Surrogate-model predictions for possibly hypothetical materials (not simulated directly)

We ran ML-r2SCAN on B dissolved in W at 500 K and found that its intergranular segregation free energy is -3.41 eV.

When Ti in Rh at 700 K is calculated with ML-r2SCAN, the intergranular segregation free energy is -0.16 eV.

We ran ML-r2SCAN on Fe dissolved in Cu at 500 K and found that its intergranular segregation free energy is -0.15 eV.

We ran ML-r2SCAN on Mo dissolved in Ir at 700 K and found that its intergranular segregation free energy is -0.15 eV.